Machine-learning estimates, not calculations

the MgO(110) (rock salt structure)–Os(0001) interface was studied in ML-predicted r2SCAN+rVV10 (remark: this method failed a lab check: a work of adhesion's change between two substrates), where its separation work equals 2.36 J/m2.
Within ML-predicted r2SCAN+rVV10, P4/mmm Ba2Nb5O9(001) on Pm-3m ScF3(100) (remark: this method failed a lab check: work of separation) is found to have an ideal work of separation (W_sep) of 0.94 J/m2.
Within ML-predicted r2SCAN+rVV10, the MgWO₄(010) (wolframite structure)–Sr(111) interface (remark: this method failed a lab check: a work of adhesion's change between two substrates) is found to have a separation work of 1.16 J/m2.
Within ML-predicted r2SCAN+rVV10, P3121 IrGe4(10-11) on Cmcm V2B3(010) is found to have an ideal work of separation (W_sep) of 3.77 J/m2.
Within ML-predicted r2SCAN+rVV10, P-31m Ta2N(0001) on Im-3m Cs(100) is found to have an ideal work of separation (W_sep) of 1.3 J/m2.
the Al₂O₃(0001) (corundum structure)–Cu₃Au(111) interface was studied in ML-predicted r2SCAN+rVV10 (remark: this method failed a lab check: a work of adhesion's change between two substrates), where its separation work equals 1.29 J/m2.
Within ML-predicted r2SCAN+rVV10, the SrHfO₃(001) (orthorhombic perovskite structure)–Al(111) interface (remark: this method failed a lab check: a work of adhesion's change between two substrates) is found to have a separation work of 1.2 J/m2.
Cmcm BaPd(111) on Fd-3m Si(100) was studied in ML-predicted r2SCAN+rVV10 (remark: this method failed a lab check: work of separation), where its ideal work of separation (W_sep) equals 2.05 J/m2.
Within ML-predicted r2SCAN+rVV10, the Cmcm TiSi₂(010)/Pbcn BiVO₄(010) interface (remark: this method failed a lab check: work of separation) is found to have an ideal work of separation (W_sep) of 2.13 J/m2.
Within ML-predicted r2SCAN+rVV10, the Fm3̄m Rh(111)/R3̄m B₁₃C₂(0001) interface is found to have an ideal work of separation (W_sep) of 4.65 J/m2.
Within ML-predicted r2SCAN+rVV10, the LaInO₃(100) (orthorhombic perovskite structure)–Zr(0001) interface (remark: this method failed a lab check: a work of adhesion's change between two substrates) is found to have a separation work of 3.48 J/m2.
Within ML-predicted r2SCAN+rVV10, Pm-3m LuPd(100) on Cmcm NiB(010) is found to have an ideal work of separation (W_sep) of 3.75 J/m2.